Read every value below as a machine-learned estimate of what the stated method would give, not as a calculation or measurement. Some random noise has been added.

Going by ML-predicted HSE06, the total association energy (energy released when the vacancy and all dopants come together, all species neutral) for the vacancy-dopant cluster Ge2S2V in diamond cubic Si (Fd-3m) should be 6.58 eV.
Question: For vanadium on Si's site next to interstitial W in diamond cubic Si (Fd-3m), what is the Eb (> 0 is attractive) for neutral pair from neutral constituents in ML-predicted HSE06? Answer: about 1.8 eV.
Using ML-predicted HSE06, we find that the binding energy (positive if they attract) (between neutral defects) for a Li-on-Si substitution adjacent to a N-on-Si substitution in zinc-blende SiGe (long-range-ordered alloy) is 1.4 eV.
For a Pt–Ta defect pair (Pt(Ge)–Ta(i)) in zinc-blende Si0.5Ge0.5 (an ordered alloy), we find the ML-predicted HSE06 binding energy (energy cost of separating the pair) for neutral defects to be 2.03 eV.
If ML-predicted HSE06 is used for a boron-on-silicon substitution next to a scandium-on-germanium substitution in zinc-blende Si0.5Ge0.5 (an ordered alloy), the resulting pairing energy (> 0 is attractive) for neutral defects is 0.78 eV.
The ML-predicted HSE06 value of the E_b (neutral defects, energy cost of separating the pair) for an interstitial Nb atom neighboring Na substituting for Si (Nb(i)–Na(Si)) in zincblende Si0.5Ge0.5 (alloy in an ordered configuration) is 2.8 eV.
